Estimates from a network trained on simulations for real and hypothetical materials.

cubic BiGaSbTl (Fm3̄m, No. 225), (110) surface by ML-r²SCAN -> work function 4.14 eV
K2Ti4O9 (R-3) by ML-r²SCAN -> electronic permittivity by r2SCAN 4.31
a-ZrO₂/Cd₃Zr interface, with 7 O/nm² at the interface by ML-r²SCAN (remark: a learned potential made the glass) -> unrelaxed work of separation 3.72 J/m²
orthorhombic Ac₃P₅ (Cmcm, No. 63), (111) surface by ML-r²SCAN -> work function 3.25 eV
hexagonal Gd₄O₁₀OsSn (P6̄m2, No. 187), neutral missing Gd atom (v(Gd)), gadolinium-rich environment by ML-r²SCAN -> defect formation energy 8.90 eV
tetragonal Ag₂Mg₂Sc₃ (P4bm, No. 100) by ML-r²SCAN -> plasma frequency 3.18 eV
cubic AlGa₇N₈ (F4̄3m, No. 216), N self-interstitial (Nᵢ) by ML-HSE (remark: further charges may be stable) -> transition level above valence band (+1/0) 2.11 eV
PdVGe (Pm-3m) by ML-r²SCAN -> energy of formation -0.32 eV per atom
amorphous Lu65Ge18Al17 oxide by ML-r²SCAN (remark: a learned potential made the glass) -> static dielectric constant 13.1
monoclinic BiMoO₁₂Sc₃Te (Pc, No. 7) by ML-r²SCAN -> bulk modulus 146 GPa
β-Ga₁.₇₅In₀.₂₅O₃/β-Ga₀.₇₅Al₁.₂₅O₃ heterojunction on β-Al₀.₅In₀.₅GaO₃(010) by an ML model of a dielectric-dependent hybrid with spin–orbit coupling (remark: this method failed a lab check) -> electron barrier from the first layer into the second 1.36 eV
orthorhombic Ca₃SSn₂ (Immm, No. 71) by ML-r²SCAN -> plasma frequency 3.64 eV
tetragonal AuBa₄Bi₂InSb (P4/nmm, No. 129) by ML-r2SCAN+rVV10 -> plasma frequency 2.50 eV
rhombohedral Ba₂Ga₃Ge₆K₆La₄ (R3̄m, No. 166) by ML-r²SCAN -> estimated band gap 0.00 eV
trigonal AsNiO₇Tc (P3̄, No. 147), neutral missing Tc atom (v(Tc)), technetium-rich environment by ML-r²SCAN -> defect formation energy 9.47 eV
MgScTiGa5 (I4/mmm) by ML-r²SCAN -> estimated band gap 0.00 eV
triclinic Na₅O₁₀Te₃Ti₂ (P1̄, No. 2) by ML-r²SCAN -> shear modulus 29.7 GPa
orthorhombic Ca₂NiSn₂ (Pmmn, No. 59), (010) surface by ML-r²SCAN -> surface energy 0.79 J/m²
Os on β-Ga2O3(001) by ML-r2SCAN with HSE06 band edges (remark: this method failed a lab check) -> electron barrier 1.08 eV
triclinic CdHgO₅Sr₃ (P1̄, No. 2) by ML-r2SCAN+U -> bulk modulus 87 GPa
rhombohedral S₂ScSe₂Y (R3̄m, No. 166), temperature: 300 by ML-r²SCAN -> mean lattice thermal conductivity with one isotope of each element at 300 K by the Boltzmann equation in r2SCAN 3.22 W/(m K)
wurtzite-structured BeO(112̄0)–CuAu(101) interface by ML-r2SCAN+rVV10 (remark: this method failed a lab check) -> work of separation 0.59 J/m²
tetragonal BeCo₂Fe (I4̄m2, No. 119) by ML-r²SCAN -> estimated band gap 0.00 eV
monoclinic InNiSr (C2/m, No. 12) by ML-r2SCAN, quasi-harmonic to first order -> mean linear thermal expansion at 300 K by r2SCAN 16.8 10⁻⁶/K